{"compound": "Sr2(PO4)I", "space_group": "P21/c", "method": "ML-r²SCAN", "static dielectric constant": 8.3}
{"compound": "Pt2TeO6", "space_group": "P31m", "method": "ML-r²SCAN", "static dielectric constant": 14.2}
{"compound": "Ho3Hf2CoAg4O12", "space_group": "Cmc2_1", "method": "ML-r2SCANh", "static dielectric constant": 17.4}
{"compound": "CrCoO3", "space_group": "Pnma", "method": "ML-r2SCANh", "static dielectric constant": 13.0}
{"compound": "Na3Li4TlCl8", "space_group": "P-1", "method": "ML-r²SCAN", "static dielectric constant": 10.9}
{"compound": "KNaBi2Se4", "space_group": "P1", "method": "ML-r2SCAN+rVV10", "static dielectric constant": 38.7}
{"compound": "ScTaSi2O8", "space_group": "C2/c", "method": "ML-r2SCAN and HSE06", "static dielectric constant": 12.0}
{"compound": "potassium oxalate", "space_group": "P2_1/c", "method": "ML-r²SCAN", "static dielectric constant": 5.41}